According to ML-r²SCAN+rVV10, a SnO₂(101)/Bi₂Te₃(0001) stack (remark: this method failed a lab check) has a work of separation of 0.40 J/m². At the ML-r²SCAN+rVV10 level, an Al(100)/LuNbO₄(010) stack (remark: this method failed a lab check) shows a work of separation of 0.70 J/m². According to ML-r²SCAN+rVV10, F-43m BN(100) on Pnma SrSnO3(010) (remark: this method failed a lab check) has a work of separation of 2.97 J/m². At the ML-r²SCAN+rVV10 level, an IrO₂(110)/GaP(100) stack (remark: this method failed a lab check) shows a work of separation of 2.36 J/m². At the ML-r²SCAN+rVV10 level, Fm-3m LiI(100) on P-6m2 AlSe(0001) (remark: this method failed a lab check) shows a work of separation of 0.20 J/m². At the ML-r²SCAN+rVV10 level, a Cu₃Al(001)/InP(100) stack (remark: this method failed a lab check) shows a work of separation of 1.88 J/m². According to ML-r²SCAN+rVV10, a NaF(100)/ZnAl₂Se₄(100) stack (remark: this method failed a lab check) has a work of separation of 0.12 J/m². According to ML-r²SCAN+rVV10, Fm-3m Cu(111) on Cc Cu2SiSe3(010) (remark: this method failed a lab check) has a work of separation of 1.62 J/m². At the ML-r²SCAN+rVV10 level, I4/mmm NbPd3(101) on Fm-3m K2PdCl6(100) (remark: this method failed a lab check) shows a work of separation of 1.47 J/m². At the ML-r²SCAN+rVV10 level, a V₂O₅(001)/HfTe₂(0001) stack (remark: this method failed a lab check) shows a work of separation of 0.29 J/m². At the ML-r²SCAN+rVV10 level, a CaF₂(110)/Cu₂CdSiSe₄(110) stack, fit 2 (remark: this method failed a lab check) shows a work of separation of 0.37 J/m². At the ML-r²SCAN+rVV10 level, Fm-3m LiBr(100) on Pca21 ZrO2(110) (remark: this method failed a lab check) shows a work of separation of 0.92 J/m². According to ML-r²SCAN+rVV10, a TiSi₂(010) [Cmcm]/Rh(110) stack, fit 3 (remark: this method failed a lab check) has a work of separation of 5.36 J/m². According to ML-r²SCAN+rVV10, Fm-3m CeO2(110) on Pm-3m Ca3PN(110) (remark: this method failed a lab check) has a work of separation of 1.62 J/m². According to ML-r²SCAN+rVV10, a W₂C(010)/InGaP₂(100) [zincblende (110)] stack (remark: this method failed a lab check) has a work of separation of 2.84 J/m². At the ML-r²SCAN+rVV10 level, a Pd(111)/Ta₂C(0001) stack, fit 3 (remark: this method failed a lab check) shows a work of separation of 5.65 J/m².